Machine-learning estimates, not calculations

With ML-predicted HSE06, we obtain for a defect pair of the potassium interstitial and the vanadium interstitial in alpha-quartz SiO$_{2}$ [P3$_{2}$21] a complex binding energy for K$_\text{i}^{+}$ + vanadium$_\text{i}^{0}$ ⇌ (K$_\text{i}$-vanadium$_\text{i}$)$^{+}$ (isolated defects minus complex) of 0.51 eV.
With surrogate HSE06, we obtain for the Si_C substitutional defect adjacent to Ga at a site normally held by C in diamond a E_B (neutral) of -0.99 eV.
Calculations on interstitial Hf diffusion in In2O3 [Ia-3] (bixbyite, charge +2) with ML-estimated r2SCAN yield an activation energy for migration of 1.89 eV.
With ML-HSE06, we obtain for substitutional Na on the Hf site immediately neighbouring a single Cu interstitial in HfO2 [Pca21] a pair binding energy for a Fermi level at mid-gap of 1.3 eV.
Calculations on C substituting for Ti paired with substitutional Si on the Ti sublattice in rutile TiO2 with estimated HSE06 (remark: shallow levels aren't counted) yield a transition level for +1/0 relative to the VBM of 0.54 eV.
With ML-r2SCAN meta-GGA, we obtain for vanadium migration by the interstitial mechanism in SiGe [F-43m] (ordered zinc-blende, charge 0) a migration barrier of 1.34 eV.
Calculations on scandium on the gallium site paired with a nitrogen interstitial in wurtzite GaN with surrogate HSE06 yield a fixed-charge binding energy for Sc_Ga(0) + N_i(0) → Sc_Ga–N_i(0) of 0.52 eV.
Calculations on migration of interstitial B in YF3 [Pnma] (orthorhombic, charge +3) with ML-HSE06 yield a migration barrier of 1.1 eV.
With estimated HSE06, we obtain for a Ta atom occupying a Zn site paired with a F atom at an interstitial site in wurtzite ZnO a binding energy in the neutral charge state of 2.83 eV.
Calculations on a Mg atom occupying a Sn site paired with a vacancy on the Sn site in rutile SnO2 with estimated HSE06 yield a binding energy (positive if they attract) (Mg_Sn(-1) + v_Sn(0) → Mg_Sn–v_Sn(-1)) of 1.57 eV.
Calculations on interstitial P diffusion in CdTe [F-43m] (zinc-blende, charge -1) with ML-estimated r2SCAN yield a migration barrier of 0.72 eV.
With ML-predicted r2SCAN, we obtain for Ti in interstitial configuration carrying total charge +2 in InGaZnO4 [P2/m] (ordered crystalline) a kinetic barrier to long-range diffusion of 1.08 eV.
Calculations on the complex formed by a scandium atom occupying a carbon lattice site and a vanadium atom occupying a silicon lattice site in 4H-SiC with surrogate HSE06 yield a binding energy (positive if they attract) (Sc_C(-1) + vanadium_Si(-1) → Sc_C–vanadium_Si(-2)) of 0 eV.
Calculations on C on N's site next to F on N's site in h-BN with ML-HSE06 yield a binding energy (positive if they attract) (between neutral defects) of 2.53 eV.
Calculations on Cr_int with charge +2 in fluorite CaF2 with ML-predicted r2SCAN yield a kinetic barrier to long-range diffusion of 1.82 eV.
With ML-estimated r2SCAN, we obtain for the +2 state of the Mg interstitial in tetragonal ZrO2 a rate-limiting migration barrier of 2.09 eV.
Calculations on Re occupying one Ga site next to one F atom in place of a host As atom in zinc-blende GaAs [F-43m] with ML-HSE06 yield a pair binding energy (F_As(+1) + Re_Ga(0) → F_As–Re_Ga(+1)) of 0.9 eV.
With surrogate HSE06, we obtain for P on Mg's site next to interstitial H in rock-salt MgO a reaction energy gain for P_Mg(0) + H_i(-1) → P_Mg–H_i(-1) of 2.69 eV.
With ML-HSE06, we obtain for a complex of tungsten in place of one aluminum atom and a vacant aluminum site in zinc-blende AlAs [F-43m] (remark: shallow levels aren't counted) a thermodynamic 0/-1 level above the valence band of 1.19 eV.
With ML-estimated HSE06, we obtain for titanium in place of one molybdenum atom beside barium replacing a molybdenum atom in 2H-MoS2 [P63/mmc] a defect-pair binding energy for Ba_Mo(0) + Ti_Mo(-1) → Ba_Mo–Ti_Mo(-1) of 1.01 eV.
With estimated HSE06, we obtain for P_O bound to a nearest-neighbour O vacancy in the -1 charge state in hexagonal La2O3 a long-range migration barrier of 2.85 eV.
With surrogate HSE06, we obtain for substitutional Fe on the Sr site and Mg at a site normally held by Ti on neighbouring sites in tetragonal SrTiO3 [I4/mcm] a stabilization energy of the pair in Fe_Sr(+1) + Mg_Ti(0) → Fe_Sr–Mg_Ti(+1) of 0.4 eV.
With surrogate r2SCAN, we obtain for diffusing Ca interstitials with charge +2 in WS2 [P63/mmc] (bulk 2H) a long-range migration barrier of 1.44 eV.
With ML-predicted HSE06, we obtain for a carbon interstitial beside an indium atom occupying a germanium site in Ge-I a complex binding energy for total charge 0 of 0.76 eV.